| Formula | Theory | Remark | Schottky barrier to the conduction band [eV] |
|---|---|---|---|
| Ca5Sb3 on AlN(10-10) | ML-r2SCAN with HSE06 band edges | this method failed a lab check | 2.29 |
| AuSb2 on AlN(0001) | ML-r2SCAN with HSE06 band edges | this method failed a lab check | 2.11 |
| Mo8P5 on Si(110) | ML-r2SCAN with HSE06 band edges | this method failed a lab check | 0.52 |
| CaSi on 3C-SiC(001) | ML-r2SCAN with HSE06 band edges | this method failed a lab check | 0.37 |
| Ca5Ge3 on top of silicon(111), with segregated As | ML-r2SCAN with HSE06 band edges | this method failed a lab check | 0.63 |
| Mg2La on top of c-BN(001) | ML-r2SCAN with HSE06 band edges | this method failed a lab check | 3.28 |
| Co on ZnO(0001) | ML-r2SCAN with HSE06 band edges | this method failed a lab check | 0.52 |
| vanadium monoboride on top of CdZnTe2(001) | ML-r2SCAN with HSE06 band edges | this method failed a lab check | 0.77 |
| niobium dihydride on top of cadmium sulfide (000-1) | ML-r2SCAN with HSE06 band edges | this method failed a lab check | 0.37 |
| vanadium monoboride on top of silicon(001) | ML-r2SCAN with HSE06 band edges | this method failed a lab check | 0.51 |
| niobium diboride on top of AlGaSb2(110) | ML-r2SCAN with HSE06 band edges | this method failed a lab check | 0.33 |
| titanium carbide on top of AlGaN2(0001) | ML-r2SCAN with HSE06 band edges | this method failed a lab check | 2.09 |
| Zr3Fe on ZnO(000-1) | ML-r2SCAN with HSE06 band edges | this method failed a lab check | -0.13 |
| sodium on top of boron phosphide (110) | ML-r2SCAN with HSE06 band edges | this method failed a lab check | 1.21 |
| niobium on top of α-Ga2O3(11-20) | ML-r2SCAN with HSE06 band edges | this method failed a lab check | 0.37 |
| Zr on H-terminated diamond(110) | ML-r2SCAN with HSE06 band edges | this method failed a lab check | 4.62 |
| gold diantimonide on top of zinc telluride (001) | ML-r2SCAN with HSE06 band edges | this method failed a lab check | 1.41 |
| YIr on top of silicon(110), with segregated Pt | ML-r2SCAN with HSE06 band edges | this method failed a lab check | 0.51 |
| RuB2 on Ge(001) | ML-r2SCAN with HSE06 band edges | this method failed a lab check | 0.58 |
| PtSn2 on top of gallium arsenide (001) | ML-r2SCAN with HSE06 band edges | this method failed a lab check | 0.75 |
| VIr on top of silicon(111) | ML-r2SCAN with HSE06 band edges | this method failed a lab check | 0.61 |
| VNi3 on top of silicon(001) | ML-r2SCAN with HSE06 band edges | this method failed a lab check | 0.55 |
| Ti3Sb on top of silicon(110), with segregated Mg | ML-r2SCAN with HSE06 band edges | this method failed a lab check | 0.27 |
| ScIn3 on top of zinc sulfide (001) | ML-r2SCAN with HSE06 band edges | this method failed a lab check | 0.83 |